Estimated by a model fitted to DFT

At the ML-estimated DFT-HSE06 level, a La atom occupying an Al lattice site next to a Ni interstitial in α-Al2O3 shows a complex binding energy for La_{Al}⁰ + Ni_{i}⁰ ⇌ (La_{Al}–Ni_{i})⁰ (positive = bound) of 0.34 eV.
At the surrogate DFT-HSE06 level, a C atom occupying an O lattice site next to a Te atom occupying an O lattice site in β-Ga2O3 shows a complex binding energy for neutral pair from neutral constituents (positive = bound) of 1 eV.